ScCu₂(112) surface (space group I4/mmm, tetragonal) was studied in ML-r2SCAN meta-GGA, where its work function φ equals 3.28 eV.
the interface between a-Be₀.₆Hf₀.₄O₁.₄ and 4H-SiC was studied in ML-r²SCAN with hybrid band edges (remark: a learned potential made the glass; this method failed a lab check), where its electron injection barrier equals 1.33 eV.